| crystal | functional | remark | predicted Tauc band gap [eV] |
|---|---|---|---|
| glassy La19.2Si17.2Al2.7O48.1N12.8 | ML-r2SCAN with HSE06's shift | a learned potential made the glass; this method failed a lab check | 4.54 |
| amorphous Sc88Al12 oxynitride with 28% N | ML-r2SCAN with HSE06's shift | a learned potential made the glass; this method failed a lab check | 3.76 |
| amorphous Ir oxynitride with 13% N | ML-r2SCAN with HSE06's shift | a learned potential made the glass; this method failed a lab check | 3.23 |
| glassy Ta18.6W8.7O72.7 | ML-r2SCAN with HSE06's shift | a learned potential made the glass; this method failed a lab check | 4.17 |